Surrogate-model predictions for known or invented materials (not simulated directly)

At the ML-r²SCAN level, Ca3Ho(CN2)2F5 [Cm] shows a clamped-ion permittivity ε∞ computed with the r2SCAN functional of 2.94. At the ML-r²SCAN level, Y2MgO4 [Pnma, No. 62] shows a clamped-ion permittivity ε∞ computed with the r2SCAN functional of 3.54.